Predictions of a model fitted to DFT for materials that may not exist (not first-principles results)

Calculations on AlGa₃N₄(010) [wurtzite (11-20)] on a SrBi₂Ta₂O₉(100) substrate with ML-r²SCAN+rVV10 (remark: this method failed a lab check) yield a work of separation per unit area of 2.53 J/m². With ML-GGA-PBEsol, we obtain for the (0001) facet of RbW₃Te₃ (space group P6₃/m, No. 176) a work function Φ of 2.88 eV. Calculations on CaB₂P₂ (space group I4/mmm, No. 139) with ML-r²SCAN yield an incompressibility of 90 GPa. Calculations on a neutral O monovacancy in RbKPa₂Te₂O₁₂ (space group P312, No. 149) (O-rich) with ML-HSE yield a formation energy E_f of 2.28 eV. Calculations on Al(001) deposited on YF₃(111) with ML-r²SCAN+rVV10 with HSE06 band edges yield an n-SBH of 3.42 eV. With ML-HSE06 with spin–orbit coupling, we obtain for the AlGaSb (31.25% Al)–InAlSb (25% In) heterointerface grown on In₀.₈₇₅Ga₀.₁₂₅As(001) (remark: this method failed a lab check) a ΔEv (Al₀.₃₁₂₅Ga₀.₆₈₇₅Sb relative to In₀.₂₅Al₀.₇₅Sb) of 0.11 eV. Calculations on amorphous Si₀.₈₆Mg₀.₁₄O₀.₉₃N₀.₆₂ with ML-r²SCAN (remark: a learned potential made the glass) yield a DC dielectric constant of 6.64. With ML-r²SCAN, we obtain for amorphous Fe62Nb17Si12P9 (remark: a learned potential made the glass; the modulus is about 15% above a fully relaxed glass's) a Young's modulus of elasticity of 154 GPa. Calculations on Y4Sc2In3Ga3 (space group Pmma) with ML-r²SCAN yield a free-carrier plasma frequency of 2.50 eV. Calculations on amorphous Ge₅₂Sb₂₉Se₁₉ (at.%) with ML-r²SCAN with HSE06's shift (remark: a learned potential made the glass; this method failed a lab check) yield an estimated optical gap E_opt from Tauc extrapolation of 0.28 eV. Calculations on the InP–InAlAs (12.5% In) heterointerface grown on GaAs(001) with ML-HSE06 with spin–orbit coupling (remark: this method failed a lab check) yield a ΔEv (InP relative to In₀.₁₂₅Al₀.₈₇₅As) of 0.11 eV. With ML-r²SCAN+U and HSE06, we obtain for CrNb₂O₆ (space group P4₂/mnm, No. 136) a static dielectric constant ε0 of 36.3. Calculations on Mg2BeGeO4 (space group I-4) with ML-r²SCAN, quasi-harmonic to first order yield a r2SCAN-calculated average linear thermal expansivity at T = 300 K of 5.3 10⁻⁶/K. With ML-r²SCAN+rVV10, we obtain for amorphous Fe54H46 at 2.627 g/cm³ (remark: a learned potential made the glass) a Young's modulus of elasticity of 262 GPa. With ML-r²SCAN, we obtain for Sc₄MgIr₂Cu (space group R3̄m, No. 166) a formation energy of -0.67 eV/atom. With ML-r²SCAN, we obtain for Mg2V4Co4H13 (space group Pm) an incompressibility of 123 GPa. Calculations on amorphous Hf53Ba47 oxide with ML-r²SCAN (remark: a learned potential made the glass) yield a DC dielectric constant of 15.6. Calculations on β-Al1.25In0.5Ga0.25O3/β-In0.25Ga1.75O3 on β-Ga2O3(010) with an ML model of a dielectric-dependent hybrid with spin–orbit coupling (remark: this method failed a lab check) yield a ΔEv (β-Al₁.₂₅In₀.₅Ga₀.₂₅O₃ relative to β-In₀.₂₅Ga₁.₇₅O₃) of -0.11 eV. With ML-r²SCAN, we obtain for the (10-1) surface of Nd2TiVO6 (space group C2/c) (remark: 4f levels left out) an ionisation energy of 3.13 eV. Calculations on the (11-21) surface of KPt4Ir (space group P-6m2) with ML-r²SCAN yield a γ_surf of 1.37 J/m². With ML-r²SCAN+rVV10, we obtain for CaLaBiTe (space group R3m, No. 160) a hole effective mass of 0.50 m0. Calculations on Si vacancy migration in triuranium disilicide (space group P4/mbm, No. 127) (path: the easiest) with ML-r²SCAN on a learned potential's paths yield a migration barrier Em of 1.22 eV. Calculations on the (110) surface of Ba2ZrPoO6 (space group Fm-3m) (from the bulk band edges) with ML-r²SCAN yield an ionisation energy of 5.34 eV. Calculations on amorphous (Al₂O₃)₀.₃₈₈(Y₂O₃)₀.₂₆₄(SiO₂)₀.₁₉₈(TiO₂)₀.₁₄₉ with ML-r²SCAN (remark: a learned potential made the glass) yield a formation energy per atom (ΔEf) of -3.34 eV/atom. Calculations on a dilute solid solution of lanthanum in indium (space group P6₃/mmc, No. 194) with ML-r²SCAN yield an E_sol relative to the pure solute element of -1.55 eV. With ML-r²SCAN, we obtain for the (101̄1) facet of Nowotny phase Nb₅Si₃N a γ_surf of 2.36 J/m². Calculations on the (100) surface of Sb2(TeO3)2(TeO4) (space group C2/c) with ML-r²SCAN yield a γ_surf of 0.28 J/m². With ML-r²SCAN, we obtain for the Sn–Ti exchange defect in Co₂TiSn (space group Fm3̄m, No. 225) (charge: 0) an antisite pair formation energy (nearby sites) of 2.28 eV. With ML-HSE, we obtain for the (101̄0) facet of Zn₃Ta₆O₁₁ (space group P3̄m1, No. 164) (from the bulk band edges) an ionisation energy of 4.44 eV. Calculations on Al4Hf3O12 (space group P-1) with ML-HSE yield an estimated band-gap energy of 6.48 eV. With ML-r²SCAN, we obtain for RaSr₂Zn₄Ni₂O₉ (space group Pm, No. 6) an estimated band-gap energy of 0.96 eV. With ML-r²SCAN+rVV10 with HSE06 band edges, we obtain for GeS monolayer in contact with Cu(110) (remark: this method failed a lab check) an n-SBH of 0.91 eV.